Estimated by a model fitted to DFT

{"compound": "theta-Al2O3", "space_group": "C2/m", "system": "complex of Cd at the Al position and Be at the Al position", "method": "ML-HSE06", "remark": "shallow levels aren't counted", "(+/0) thermodynamic transition level above the valence band edge [eV]": 0.42}
{"compound": "m-HfO2", "system": "complex of an O self-interstitial and a Hf antisite on the O site", "method": "ML-estimated HSE06", "remark": "shallow levels aren't counted", "(2-/3-) thermodynamic transition level above the valence band edge [eV]": 5.51}
{"compound": "4H-SiC", "system": "complex of interstitial Fe and Te at the C position", "method": "ML-estimated HSE06", "remark": "shallow levels aren't counted", "(2+/0) thermodynamic transition level above the valence band edge [eV]": 2.29}